These calculated values have been blurred a little, so none is exact.

In this work, the n-SBH change for Al in a void of the film (site 1, with no as neighbours) at a contact of amorphous Ti0.50(Si,Ge)0.50 on Si0.5Ge0.5, sample 17 at the approximate r²SCAN (VASP, relaxed) level is about 0.2 eV.
Approximate r²SCAN (VASP, unrelaxed, k points: 2, spin orbit: False) predicts the n-SBH change for sample 2 of the contact of amorphous Mo$_{0.33}$Si$_{0.67}$ on silicon with Si replaced by Sn at plane 3, site 1 (4 Si neighbours) to be about -0.02 eV.
As for B substituting for Si in atomic layer 1 of the interface between amorphous Ti$_{0.33}$Si$_{0.67}$ and Si (site 3, coordinated by 1 Ti and 4 Si, sample 3), the n-SBH change with approximate r²SCAN (VASP, relaxed) comes out at about 0.19 eV.
The short answer is that the approximate HSE06 (Ansatz, unrelaxed, k points: 2, spin orbit: False) n-SBH change for Sb for Si in plane 2 (site 4, with 4 Si as neighbours) at a contact of amorphous Mo0.33Si0.67 on Si, sample 2 is about -0.6 eV.
Within approximate HSE06 + spin-orbit coupling, the n-SBH change for sample 3 of the contact of amorphous Pt$_{0.50}$Si$_{0.50}$ on silicon with Si replaced by Sb at plane 4, site 1 (4 Si neighbours) comes to -0.87 eV.
The n-SBH change for In for Si in plane 3 (site 4, with 4 Si as neighbours) at a contact of amorphous Ti0.50Si0.50 on Si, sample 3, according to approximate r²SCAN (VASP, relaxed, spin orbit: False), is about 0.5 eV.
Evaluating the n-SBH change for sample 14 of the contact of amorphous Ti$_{0.50}$Si$_{0.50}$ on silicon with Si replaced by Sb at plane 4, site 1 (4 Si neighbours) with approximate r²SCAN (VASP, relaxed, k points: 4, spin orbit: False) gives -0.43 eV.
The short answer is that the approximate r²SCAN (VASP, relaxed) n-SBH change for B for Si in plane 2 (site 1, with 3 Ge and 1 Si as neighbours) at a contact of amorphous Ti0.50(Si,Ge)0.50 on Si0.5Ge0.5, wide sample 9 is 0.05 eV.
Within approximate HSE06 + spin-orbit coupling, the n-SBH change for the phosphorus dopant occupying germanium site 3, surrounded by 4 Ti, 2 Ge and 1 Si, in the film of an a-Ti$_{0.50}$(Si,Ge)0.50-on-Si$_{0.5}$Ge$_{0.5}$ contact (sample 4) comes to about -0.21 eV.
Property: n-SBH change; system: sample 2 of the contact of amorphous Ti$_{0.50}$Ge$_{0.50}$ on germanium with Ge replaced by As at plane 3, site 1 (4 Ge neighbours); approximate r²SCAN (VASP, unrelaxed, k points: 2) value: about -0.6 eV.
Method: approximate r²SCAN (VASP, relaxed); property: n-SBH change; structure: the Si$_{0.5}$Ge$_{0.5}$/amorphous Ti$_{0.33}$(Si,Ge)0.67 interface (sample 4) with As in place of Si at site 1 of layer 4 (neighboring atoms: 1 Ge and 3 Si); value: -0.59 eV.
The table lists the approximate HSE06 + spin-orbit coupling n-SBH change for Ga for Si in plane 1 (site 1, with 3 Ti and 3 Si as neighbours) at a contact of amorphous Ti0.50Si0.50 on Si, sample 11 as about 0.0 eV.
Q: What is the approximate r²SCAN (VASP, relaxed) n-SBH change for B for Si in plane 4 (site 1, with 2 Ge and 2 Si as neighbours) at a contact of amorphous Ti0.50(Si,Ge)0.50 on Si0.5Ge0.5, sample 14? A: 0.59 eV.
Property: n-SBH change; system: P_Si at the a-Ti$_{0.50}$(Si,Ge)0.50/Si$_{0.5}$Ge$_{0.5}$ interface (wide sample 10, layer 1, site 1, nearest neighbors: 3 Ge, 1 Si); approximate r²SCAN (VASP, relaxed) value: -0.18 eV.
If approximate r²SCAN (VASP, relaxed, force limit: 0.01) is used for S for Si in the film (site 3, with 7 Ti and 1 Si as neighbours) at a contact of amorphous Ti0.50Si0.50 on Si, sample 7, the resulting n-SBH change is 0.0 eV.
